Machine-learning estimates, not calculations

ML-predicted HSE06 gives interstitial Ta diffusion in SiC in P63mc (4H, charge +1) a migration enthalpy of 2.38 eV.